Within ML-DD-RSH-CAM, a Cl substitutional on Te (Cl_{Te}) in orthorhombic Rb2 Te3 [Pnma] (remark: further charges may be stable) is found to have an acceptor ionization energy (0/-) of 0.86 eV.
Ba(110) on top of SnO2(101) was studied in ML-r2SCAN+rVV10 (remark: this method failed a lab check), where its work of separation equals 2.94 J/m2.